Properties predicted by machine learning for real and hypothetical materials (not calculations)

We ran ML-r2SCAN with HSE06 band edges on ZrMo₂ on top of AlGaN₂(0001̄) (remark: this method failed a lab check) and found that its Ec − EF at the interface is 1.07 eV.
We ran ML-r2SCAN with HSE06 band edges on VNi3 on InAs(001) (remark: this method failed a lab check) and found that its Ec − EF at the interface is -0.33 eV.
When IrSn on top of AlN(0001) is calculated with ML-r2SCAN with HSE06 band edges (remark: this method failed a lab check), the Ec − EF at the interface is 2.88 eV.
We ran ML-r2SCAN with HSE06 band edges on YIr₂ on top of AlSb(001) (remark: this method failed a lab check) and found that its Ec − EF at the interface is 0.81 eV.
When YCu5 on InAlAs2(001) is calculated with ML-r2SCAN with HSE06 band edges (remark: this method failed a lab check), the Ec − EF at the interface is 0.29 eV.
When AuGa on top of Si(111) is calculated with ML-r2SCAN with HSE06 band edges (remark: this method failed a lab check), the Ec − EF at the interface is 0.74 eV.
We ran ML-r2SCAN with HSE06 band edges on VSi₂ on top of ZnO(101̄0) (remark: this method failed a lab check) and found that its Ec − EF at the interface is -0.15 eV.
We ran ML-r2SCAN with HSE06 band edges on TaIr on Ge(001) (remark: this method failed a lab check) and found that its Ec − EF at the interface is 0.53 eV.